Surrogate-model predictions

| Crystal | Functional | Remark | Work of separation [J/m²] |
|---|---|---|---|
| Zn(0001) in contact with α-cristobalite-structured SiO₂(111) | estimated r2SCAN+rVV10 | this method failed a lab check: a work of adhesion's change between two substrates | 0.35 |
| cubic PdAs₂(110)/rhombohedral GaF₃(101̄4) stack | estimated r2SCAN+rVV10 | this method failed a lab check: work of separation | 0.76 |
| cubic LaPd₃(111)/orthorhombic Hf₃AlN(001) stack | estimated r2SCAN+rVV10 | - | 2.89 |
| monoclinic TaAs₂(201̄)/hexagonal Hf(0001) stack | estimated r2SCAN+rVV10 | - | 4.09 |
| cubic Cu₃Au(111)/rhombohedral PdCoO₂(0001) stack | estimated r2SCAN+rVV10 | - | 3.92 |
| cubic Li₂O(111)/tetragonal NdSF(001) stack | estimated r2SCAN+rVV10 | - | 0.4 |
| cubic Co₃O₄(100)/cubic SrTiO₃(100) stack | estimated r2SCAN+rVV10 | - | 2.36 |
| orthorhombic NaMgF₃(010)/orthorhombic Bi₂GeO₅(110) stack | estimated r2SCAN+rVV10 | - | 0.86 |
| P63/mcm Nb5N6(0001) on P42/mnm TaO2(100) | estimated r2SCAN+rVV10 | - | 2.16 |
| cubic TiW(110) [bcc (110)]/cubic NdPt₂(110) stack | estimated r2SCAN+rVV10 | - | 4.02 |
| cubic FeNi₃(111)/hexagonal MoP(0001) stack | estimated r2SCAN+rVV10 | - | 4.94 |
| P21/m HfTe3(001) on Pnma SrRuO3(010) | estimated r2SCAN+rVV10 | - | 0.91 |
| P-3m1 HfTe2(0001) on I-42d MgSiAs2(110) | estimated r2SCAN+rVV10 | this method failed a lab check: work of separation | 0.22 |
| rhombohedral GaGeTe(0001)/orthorhombic K₂S₃(110) stack | estimated r2SCAN+rVV10 | - | 0.21 |
| Imma BaAg2(112) on Fm-3m YH2(110) | estimated r2SCAN+rVV10 | - | 1.32 |
| Al(111) in contact with La-terminated La₂SiO₅(010) | estimated r2SCAN+rVV10 | this method failed a lab check: a work of adhesion's change between two substrates | 1.32 |